Crystal & Functional & Interface energy E_int [J m⁻²] \\
\hline
HfGa3/Si (001) Schottky contact, with W segregated at the interface & ML-r2SCAN meta-GGA & 1.07 \\